Estimates, from a fitted model

# ML-estimated band gap [electron volts]; ML-estimated Young's modulus [GPa]; ML-estimated enthalpy of formation [eV/atom]; ML-estimated thermal conductivity [W m⁻¹ K⁻¹]; ML-estimated Debye characteristic temperature [kelvins]
Fe$_{0.7}$B$_{0.3}$MnNO: 1.26, 141, -1.13, 6.3, 459
SrAg2GeSe4: 1.38, 39.7, -0.77, 0.51, 176
CuSnSbSe$_3$: 0.83, 46.0, -0.32, 0.78, 198
RhBiTeSe6: 0.70, 46.8, -0.28, 1.1, 177
Ga$_3$Sn$_7$K$_3$Se$_{20}$: 1.96, 31.8, -0.68, 0.68, 171
LiSb$_3$PbSe$_6$: 0.86, 42.0, -0.43, 0.57, 183
Mo$_2$RhLiO$_8$: 1.95, 86, -1.83, 2.3, 366
Sn0.46Ca0.54Se: 1.07, 63, -1.36, 1.2, 239
BaSe$_{0.7}$S$_{0.3}$O$_4$: 5.43, 54, -2.15, 1.8, 285
NdKO$_2$: 5.07, 115, -2.93, 4.0, 370
Na2In2SnS6: 2.65, 29.8, -0.90, 1.4, 200
Ho$_2$CCl$_2$: 0.86, 62, -1.78, 3.9, 244
Al$_2$MgSe$_4$: 3.46, 58, -1.24, 2.5, 265
GaZn$_6$VGe$_2$As$_8$: 0.81, 93, -0.29, 3.1, 306
CaNaH$_3$: 4.75, 61, -0.49, 5.3, 531
P$_2$Pb$_3$Se$_{5.6}$S$_{2.4}$: 1.79, 33.5, -0.38, 0.58, 163
Ge4PbSe6O21: 4.58, 64, -1.30, 2.3, 309
La$_2$NbCo$_{0.2}$Ni$_{0.8}$O$_6$: 2.07, 185, -3.10, 1.9, 430
KHg4Ga5Se12: 1.81, 43.4, -0.62, 0.74, 177
PbNb$_2$Y$_2$O$_9$: 3.69, 147, -3.09, 1.5, 408
Gd$_4$Se$_3$O$_4$: 1.81, 95, -3.00, 3.0, 271
Na6CdTe4: 2.42, 25.9, -0.96, 1.1, 180
K2Cu2TeS4: 1.57, 35.5, -0.66, 0.9, 221
ErH2O7Zn5: 3.58, 94, -1.96, 4.8, 370